Estimated by a model fitted to DFT

surrogate r²SCAN+rVV10 predicts that a Pd(100) (Fm-3m)/Ru(10-10) (P6_3/mmc) junction has a W_sep of 4.78 J/m².
surrogate r²SCAN+rVV10 gives an Ag(110) (Fm-3m)/Ni2In3(10-10) (P-3m1) junction a W_sep of 2.02 J/m².
surrogate r²SCAN+rVV10 predicts that a Nb3S4(10-10) (P6_3/m)/LaCuO3(10-14) (R-3c) junction has a W_sep of 2.26 J/m².
surrogate r²SCAN+rVV10 predicts that Ce(001)/YOF(0001) (rhombohedral oxyfluoride structure) (remark: this method failed a lab check: a work of adhesion's change between two substrates) has a W_sep of 0.77 J/m².
surrogate r²SCAN+rVV10 predicts that an YCu5(11-21) (P6/mmm)/Sb2TeSe2(0001) (R3m) junction (remark: this method failed a lab check: work of separation) has a W_sep of 1.49 J/m².
surrogate r²SCAN+rVV10 predicts that a PrPt2(111) (Fd-3m)/PdSb2(111) (Pa-3) junction has a W_sep of 2.79 J/m².
surrogate r²SCAN+rVV10 predicts that a HfN(100) (Fm-3m)/Ca4P2O(001) (I4/mmm) junction (remark: this method failed a lab check: work of separation) has a W_sep of 0.86 J/m².
surrogate r²SCAN+rVV10 gives a TiTc(110) (Pm-3m)/BN(0001) (P6_3/mmc) junction (remark: this method failed a lab check: work of separation) a W_sep of 1.25 J/m².
surrogate r²SCAN+rVV10 gives a Ta2Si(101) (I4/mcm)/ScTaO4(010) (P2/c) junction (remark: this method failed a lab check: work of separation) a W_sep of 1.4 J/m².
surrogate r²SCAN+rVV10 gives P63/mmc Nb2GaC(0001) on Pnma LaLuO3(100) (remark: this method failed a lab check: work of separation) a W_sep of 2.12 J/m².
surrogate r²SCAN+rVV10 gives a FePt(101) (P4/mmm)/GaP(110) (F-43m) junction (remark: this method failed a lab check: work of separation) a W_sep of 2.24 J/m².
surrogate r²SCAN+rVV10 gives Fm-3m Fe3Si(100) on Fm-3m AgCl(100) (remark: this method failed a lab check: work of separation) a W_sep of 1.51 J/m².